Output of a DFT surrogate for known or invented materials:

With ML-r2SCAN and r2SCAN+rVV10, we obtain for GaPSe2S2 (C2, monoclinic) a reflectance below the gap of 0.173.

With ML-DFT-HSE06, we obtain for BeFeVO4 (C2/m, monoclinic) a reflectance below the gap of 0.147.

With ML-r2SCAN+U and HSE06, we obtain for Cs2UBr6 (Fm-3m) a reflectance below the gap of 0.071.

Calculations on Ni(HfH4N2S)2(SHfN)2 (P1) with ML-r2SCAN+rVV10 and HSE06 yield a reflectance below the gap of 0.153.

With ML-DFT-HSE06, we obtain for Sr7Si14P4O44 (Pnma) a reflectance below the gap of 0.0513.

With ML-DFT-HSE06, we obtain for Gd3WO7 (Pnma, orthorhombic) a reflectance below the gap of 0.130.

Calculations on NaBiS2 (R-3m, rhombohedral) with ML-DFT-HSE06 yield a reflectance below the gap of 0.217.

With ML-DFT-HSE06, we obtain for CsRbCuAs (P2_1/m, monoclinic) a reflectance below the gap of 0.166.

With ML-DFT-HSE06, we obtain for Fr3Fe2F9 (P6_3/mmc, hexagonal) a reflectance below the gap of 0.0423.

With ML-DFT-HSE06, we obtain for SrAg2Se2 (P-3m1, trigonal) a reflectance below the gap of 0.189.

With ML-r2SCAN and r2SCAN+rVV10, we obtain for Tl3US4 (Cmmm, orthorhombic) a reflectance below the gap of 0.241.

With ML-DFT-HSE06, we obtain for BaFe3(SeO3)4 (R3, rhombohedral) a reflectance below the gap of 0.104.

With ML-DFT-r2SCAN, we obtain for Rb2Zr3Br6O21 (R-3) a reflectance below the gap of 0.077.

Calculations on BaAg2GeTeS3 (P1, triclinic) with ML-DFT-HSE06 yield a reflectance below the gap of 0.183.

With ML-DFT-HSE06, we obtain for Cs3NbO4 (I-43m, cubic) a reflectance below the gap of 0.0614.

With ML-DFT-HSE06, we obtain for BFe2F6 (P4_2/mnm, tetragonal) a reflectance below the gap of 0.0431.

Calculations on GdCrO3 (Pnma, orthorhombic) with ML-DFT-HSE06 yield a reflectance below the gap of 0.136.

With ML-DFT-r2SCAN, we obtain for ZnGe2 (P4_32_12, tetragonal) a reflectance below the gap of 0.417.

With ML-DFT-HSE06, we obtain for Zn2MnWN4 (I-42m) a reflectance below the gap of 0.187.

With ML-DFT-HSE06, we obtain for Cu3VTe2S2 (Cmm2, orthorhombic) a reflectance below the gap of 0.218.

Calculations on Tm2Ru2O7 (Fd-3m, cubic) with ML-PBEsol+U yield a reflectance below the gap of 0.214.

Calculations on Er3ScTl9AgSe11 (P-1, triclinic) with ML-DFT-HSE06 yield a reflectance below the gap of 0.257.

With ML-DFT-HSE06, we obtain for Al2MnTiO6 (P-1, triclinic) a reflectance below the gap of 0.111.

Calculations on Al4FeNi3As9O33 (I4_1/amd, tetragonal) with ML-DFT-HSE06 yield a reflectance below the gap of 0.083.

With ML-DFT-HSE06, we obtain for Sr3YRhO6 (R-3c, rhombohedral) a reflectance below the gap of 0.114.

With ML-r2SCAN+rVV10 and HSE06, we obtain for KCeSe2 (R-3m, rhombohedral) a reflectance below the gap of 0.134.

Calculations on AgAlSSe (Cc, monoclinic) with ML-DFT-HSE06 yield a reflectance below the gap of 0.160.

Calculations on K2SnSe2S6 (P-3, trigonal) with ML-DFT-HSE06 yield a reflectance below the gap of 0.150.

Calculations on ScCrAsO6 (Cc, monoclinic) with ML-r2SCAN+U and HSE06 yield a reflectance below the gap of 0.147.

Calculations on Sn3WO6 (R3, rhombohedral) with ML-DFT-HSE06 yield a reflectance below the gap of 0.163.

With ML-DFT-r2SCAN, we obtain for Li2AcInSe4 (Ama2, orthorhombic) a reflectance below the gap of 0.167.

With ML-DFT-r2SCAN, we obtain for CaGe4O9 (P321, trigonal) a reflectance below the gap of 0.084.